Estimated by a model fitted to DFT

ZnSe(100) (F4̄3m) on KAlF₄(001) (P4/mbm) by surrogate r2SCAN+rVV10 -> work of separation per unit area 0.2 J/m^2
Co₂Si(101) (Pnma) on ZrN(100) (Fm3̄m) by surrogate r2SCAN+rVV10 -> work of separation per unit area 3.5 J/m^2
Mg₃NF₃(100) (Pm3̄m) on BaHCl(101) (P4/nmm) by surrogate r2SCAN+rVV10 -> work of separation per unit area 0.9 J/m^2
NaHoS₂(0001) (R3̄m) on Sb₂TeSe₂(0001) (R3m) by surrogate r2SCAN+rVV10 -> work of separation per unit area 0.3 J/m^2
CuAu₃(110) (Pm3̄m) on CaNb₂O₆(100) (Pbcn) by surrogate r2SCAN+rVV10 (remark: this method failed a lab check: work of separation) -> work of separation per unit area 1 J/m^2
F-43m VFeSb(100) on Fm-3m LiH(100) by surrogate r2SCAN+rVV10 -> work of separation per unit area 1.2 J/m^2
TiPtGe(100) (F4̄3m) on GeTe(100) (Fm3̄m) by surrogate r2SCAN+rVV10 -> work of separation per unit area 1.9 J/m^2
Ir₃Si(110) (I4/mcm) on Ca₂Ge(001) (Pnma) by surrogate r2SCAN+rVV10 (remark: this method failed a lab check: work of separation) -> work of separation per unit area 3 J/m^2
ScNi₂(111) (Fd3̄m) on Li(100) (Im3̄m) by surrogate r2SCAN+rVV10 -> work of separation per unit area 2.1 J/m^2
Pm-3m LaMg(110) on I4mm Pb2ZrTiO6(100) [perovskite (110)] by surrogate r2SCAN+rVV10 (remark: this method failed a lab check: work of separation) -> work of separation per unit area 3 J/m^2
I41/a HfGeO4(001) on I4/mmm Ca4Bi2O(001) by surrogate r2SCAN+rVV10 -> work of separation per unit area 0.8 J/m^2
PdHg(101) (P4/mmm) on CaCN₂(112̄0) (R3̄m) by surrogate r2SCAN+rVV10 (remark: this method failed a lab check: work of separation) -> work of separation per unit area 0.7 J/m^2